Estimates from a network trained on simulations for possibly hypothetical materials

At the ML-DFT (r2SCAN) level, Ra2YInSe5 in Cmc21 shows a mean lattice thermal conductivity with one isotope of each element at 300 K by the Boltzmann equation in r2SCAN of 1.42 W/(m K).
At the ML-r²SCAN+rVV10 with HSE06 band edges level, F-43m CuCl(110) on R32 Ga7Te10(01-12) shows a valence offset (film less substrate) of -0.37 eV.